formula, space group, system, theory, remark, result
cubic NaCl (110) on top of tetragonal RbAlF4 (001), -, -, ML-r2SCAN+rVV10, this method failed a lab check, work of separation 0.2 J/m²
K3SnBr3Se, #160, -, ML-G0W0 with spin-orbit coupling, -, estimated band gap 2.8 eV
cubic ZrW2O8, #198, oxygen monovacancy, ML-DD-RSH-CAM, further charges may be stable, transition level above valence band (+1/0) 5.7 eV
Ni7Ge8Te2PdPt, #187, -, ML-DFT-PBEsol, -, estimated band gap 0.0 eV